ML estimates for materials that may not exist (not first-principles results):

Calculations on magnesium silicon scandium oxynitride glass (Mg0.63Si0.34Sc0.03O1.256N0.066) with ML-r²SCAN (remark: a learned potential made the glass) yield a predicted energy gap including band tails of 3.66 eV.

Calculations on Se0.57Ge0.24As0.1Si0.09 glass with ML-r²SCAN+D3 (remark: a learned potential made the glass) yield a predicted Eg excluding tail states of 1.70 eV.

With ML-HSE06, we obtain for tellurium strontium lanthanum oxynitride glass (Te0.52Sr0.4La0.08O1.174N0.258) (remark: a learned potential made the glass) a predicted energy gap including band tails of 3.32 eV.

With ML-HSE06, we obtain for amorphous S64Ti29Sr7 oxide (remark: a learned potential made the glass) a predicted energy gap including band tails of 4.06 eV.

Calculations on silicon tantalum aluminum oxynitride glass (Si0.82Ta0.14Al0.04O1.491N0.373) with ML-HSE06 (remark: a learned potential made the glass) yield a predicted energy gap including band tails of 3.70 eV.

Calculations on silicon lanthanum tantalum oxynitride glass (Si0.43La0.37Ta0.2O1.465N0.3) with ML-HSE06 (remark: a learned potential made the glass) yield a predicted energy gap including band tails of 4.32 eV.

With ML-HSE06, we obtain for amorphous Sb19Si7Te74 (remark: a learned potential made the glass) a predicted Eg excluding tail states of 1.22 eV.

Calculations on amorphous Si64Al36 oxynitride with 24% N with ML-r²SCAN (remark: a learned potential made the glass) yield a predicted energy gap including band tails of 3.79 eV.

With ML-HSE06, we obtain for Mg0.66Si0.15Sr0.1La0.09O1.2 glass (remark: a learned potential made the glass) a predicted energy gap including band tails of 4.83 eV.

With ML-r²SCAN, we obtain for silicon scandium oxynitride glass (Si0.8Sc0.2O1.478N0.281) (remark: a learned potential made the glass) a predicted energy gap including band tails of 3.51 eV.

With ML-r²SCAN+D3, we obtain for Se0.48Te0.31Si0.13Ge0.08 glass (remark: a learned potential made the glass) a predicted Eg excluding tail states of 1.41 eV.

With ML-r²SCAN+D3, we obtain for As0.33Se0.3Te0.2Ge0.17 glass (remark: a learned potential made the glass) a predicted Eg excluding tail states of 1.31 eV.

With ML-r²SCAN, we obtain for Si0.58Y0.28Ti0.14O1.86 glass (remark: a learned potential made the glass) a predicted energy gap including band tails of 3.40 eV.

Calculations on Si0.52Y0.48O1.76 glass with ML-r²SCAN (remark: a learned potential made the glass) yield a predicted energy gap including band tails of 4.65 eV.

Calculations on a-Si19.3La15.4Y3.9O49.1N12.3 with ML-HSE06 (remark: a learned potential made the glass) yield a predicted energy gap including band tails of 4.49 eV.

Calculations on amorphous Si78Ta17Ti5 oxide with ML-HSE06 (remark: a learned potential made the glass) yield a predicted energy gap including band tails of 5.32 eV.